Estimates, from a fitted model

Example 2.3. Mg0.99Mn0.01H2O2 has an ML-estimated stiffness coefficient C33 of 60 GPa.

Hint: F2 has an ML-estimated elastic constant C33 of 12.1 gigapascals.